ML-r2SCAN predicts that intermetallic Ba₅AlAg₄ [No. 123] has a reflectance at a wavelength of 450 nm of 44 %.